# Output of a DFT surrogate for materials that may not exist (not simulated directly)

ML-r²SCAN run on Mg₇NbSi₂As₉ (#11) finished: effective mass of electrons = 0.5 m₀
ML-r²SCAN+rVV10 run on Rb₆AsSb (#187) finished: effective mass of electrons = 0.15 m₀
ML-r²SCAN+U run on Ge₂MoF₈ (#74) finished: effective mass of electrons = 5 m₀
ML-r²SCAN+rVV10 run on Hg₅SeS₄ (#4) finished: effective mass of electrons = 0.07 m₀
ML-r²SCAN run on AgIn₂PN₄ (#31) finished: effective mass of electrons = 0.23 m₀
ML-r²SCAN+rVV10 run on BaCaAuSb (#216) finished: effective mass of electrons = 0.19 m₀
ML-r²SCAN run on LaGaIn₂O₆ (#15) finished: effective mass of electrons = 0.4 m₀
ML-r²SCAN+rVV10 run on C₅H₁₂N₂S (#121) finished: effective mass of electrons = 2.4 m₀